Estimates for ideal, clean interfaces

Calculations on Pm-3m TmAu(110) on P-3m1 SrMg2Bi2(10-11) with ML-estimated r²SCAN+rVV10 (remark: this method failed a lab check: work of separation) yield a work of separation of 1.2 J/m².

With ML-estimated r²SCAN+rVV10, we obtain for a β-W(110)/HoNiSb(110) stack (remark: this method failed a lab check: work of separation) a work of separation of 3.2 J/m².

With ML-estimated r²SCAN+rVV10, we obtain for an Y2BiO2(001)/CuCl(110) stack (remark: this method failed a lab check: work of separation) a work of separation of 2 J/m².

Calculations on a SmRh(100)/ScF3(100) stack with ML-estimated r²SCAN+rVV10 (remark: this method failed a lab check: work of separation) yield a work of separation of 1.2 J/m².

Calculations on a Cu2CdSiTe4(001)/BaZnOS(010) stack with ML-estimated r²SCAN+rVV10 yield a work of separation of 0.5 J/m².

Calculations on I-42d CuGaS2(110) on Pnma SnSe(100) with ML-estimated r²SCAN+rVV10 yield a work of separation of 0.3 J/m².

With ML-estimated r²SCAN+rVV10, we obtain for a HfMo2(110)/ZrB12(110) stack a work of separation of 6.3 J/m².

With ML-estimated r²SCAN+rVV10, we obtain for a Nb4O5(100)/Ca4P2O(110) stack (remark: this method failed a lab check: work of separation) a work of separation of 1.5 J/m².

Calculations on a cubic TaN(100)/Cu2O(110) stack with ML-estimated r²SCAN+rVV10 (remark: this method failed a lab check: work of separation) yield a work of separation of 1.7 J/m².

Calculations on a Fe(110)/La2BiO2(103) stack with ML-estimated r²SCAN+rVV10 yield a work of separation of 1.9 J/m².

With ML-estimated r²SCAN+rVV10, we obtain for Fm-3m Au(111) on P-3m1 HfTe2(0001) a work of separation of 0.7 J/m².

With ML-estimated r²SCAN+rVV10, we obtain for Im-3m Nb(110) on Pna21 ZnGeN2(010) (remark: this method failed a lab check: work of separation) a work of separation of 3.2 J/m².

With ML-estimated r²SCAN+rVV10, we obtain for Cmcm YGe(001) on Cmcm YSi(111) a work of separation of 1.7 J/m².

With ML-estimated r²SCAN+rVV10, we obtain for a Zr5Si3(10-10)/LaCu2(10-11) stack a work of separation of 2.7 J/m².

Calculations on a ZrGeTe4(010)/ZnSiAs2(101) stack with ML-estimated r²SCAN+rVV10 yield a work of separation of 0.2 J/m².

Calculations on a NdZn(111)/Na3As(0001) stack with ML-estimated r²SCAN+rVV10 (remark: this method failed a lab check: work of separation) yield a work of separation of 1.3 J/m².